ML-r²SCAN gives Th2Hf3Y3Si2Se2 [Immm] an estimated band gap of 0.00 eV. ML-r2SCAN+rVV10 predicts that Sc3Hf4N8 [C2/m] has a modulus of elasticity in shear of 167 GPa. ML-r²SCAN predicts that a neutral N vacancy in Hf25Ru5N29 [P4/m] (N-rich) has a defect formation enthalpy ΔH_f of 0.44 eV. ML-r²SCAN gives Pd6Ag2Sn [C2/m] a formation energy from the elements of -0.22 eV/atom. ML-r2SCAN+rVV10 gives ZrTeSe [P63mc] a compression modulus of 29.4 GPa. ML-HSE predicts that PuCaO3 [R-3c] has an estimated band gap of 2.86 eV. ML-r²SCAN predicts that the (041) surface of La6RhAg5 [Cmmm] has a workfunction of 2.75 eV. ML-r2SCAN+rVV10 predicts that CuAl2 (110) (I4/mcm) covered by KCl (110) (Fm-3m) (remark: this method failed a lab check) has a work of separation of 0.47 J/m². ML-RPBE gives the Hf3CoS6(2-1-11) surface [P31m] a RPBE E_ad(OH) of -0.87 eV. ML-HSE gives Rb2CO3 [Cmce] an electronic contribution to the dielectric constant of 2.29. ML-r²SCAN gives BiIr2Ti [P4/mmm] a formation energy from the elements of -0.38 eV/atom. ML-r2SCAN with HSE06 band edges gives TiZn2 on AlN(10-10) (remark: this method failed a lab check) an n-type Schottky barrier of 2.55 eV. ML-HSE predicts that BaCa3(O2)4 [P2/c] has an estimated band gap of 4.71 eV. ML-r2SCAN+rVV10 predicts that InBiTe3 [C2/m] has an estimated band gap of 0.44 eV. ML-r2SCAN+rVV10 with HSE06 band edges predicts that ZrO2 (110) (P21/c) with an Y2C (0001) (R-3m) overlayer, lattice match 2 (remark: this method failed a lab check) has an n-type Schottky barrier of 0.49 eV. ML-r2SCAN+rVV10 gives MnCd3Se4 [P-43m] a hole effective mass of 1.06 m_0.